These calculated values have been blurred a little, so none is exact.

For reference, the approximate r²SCAN+rVV10 interfacial work of separation for cubic InSb (100)/monoclinic ZrO₂ (11-1) is about 1.03 J/m^2.
Q: What is the approximate r²SCAN+rVV10 interfacial work of separation for cubic ZnS (110)/cubic GaN (110)? A: about 0.27 J/m^2.
Based on approximate r²SCAN+rVV10, the interfacial work of separation for P-3m1 Ta2C(10-10) on Fm-3m CaO(100) (remark: this method failed a lab check: work of separation) is estimated at 1.26 J/m^2.
Turning to cubic NiAl (110)/cubic GaN (110) (remark: this method failed a lab check: work of separation), the approximate r²SCAN+rVV10 interfacial work of separation amounts to about 2.6 J/m^2.
The predicted interfacial work of separation for orthorhombic PbZrO₃ (001)/cubic AlP (100), using approximate r²SCAN+rVV10, is about 1.88 J/m^2.
At the approximate r²SCAN+rVV10 level, the interfacial work of separation for F-43m GaSb(111)A on R-3m Bi2Te2Se(0001) is about 0.87 J/m^2.
Question: For cubic LaMg (100)/tetragonal CdZnTe₂ (001) [zincblende (100)] (remark: this method failed a lab check: work of separation), what is the interfacial work of separation in approximate r²SCAN+rVV10? Answer: about 2.2 J/m^2.
In the case of a Bi (0001) coating on B-terminated W₂B (001), the interfacial work of separation from approximate r²SCAN+rVV10 is about 1.03 J/m^2.
For P63/mmc Ta2GaC(0001) on P42/mnm CoF2(101) (remark: this method failed a lab check: work of separation), the approximate r²SCAN+rVV10 interfacial work of separation is 2.1 J/m^2.
For the interfacial work of separation for cubic Co₂MnSi (110)/tetragonal Pt₂Si (112), the approximate r²SCAN+rVV10 value is 3.98 J/m^2.
Approximate r²SCAN+rVV10 | hexagonal Ti (10-11)/tetragonal BaTiO₃ (100) (remark: this method failed a lab check: work of separation) | interfacial work of separation | about 3.60 J/m^2
Here the interfacial work of separation for Fm-3m Al(100) on Pnma Sr2Sn(001) (remark: this method failed a lab check: work of separation) is given by approximate r²SCAN+rVV10 as about 1.4 J/m^2.
We consider Cu(001) on WB(110) (α-MoB structure), for which the approximate r²SCAN+rVV10 interfacial work of separation is 3.3 J/m^2.
Next is cubic BeS (111)B/monoclinic Y₂SiO₅ (10-1), where approximate r²SCAN+rVV10 puts the interfacial work of separation at about 2.31 J/m^2.
The entry for cubic Rh₂P (111)/cubic K₂PtCl₆ (111) (remark: this method failed a lab check: work of separation) records the approximate r²SCAN+rVV10 interfacial work of separation as 0.9 J/m^2.
Going by approximate r²SCAN+rVV10, the interfacial work of separation for P4/mmm BaNb7O9(001) on R3m GeTe(11-20) (remark: this method failed a lab check: work of separation) should be about 1.0 J/m^2.
If you need the interfacial work of separation for orthorhombic WP₂ (111)/trigonal BaMg₂As₂ (0001) (remark: this method failed a lab check: work of separation), approximate r²SCAN+rVV10 gives about 1.18 J/m^2.
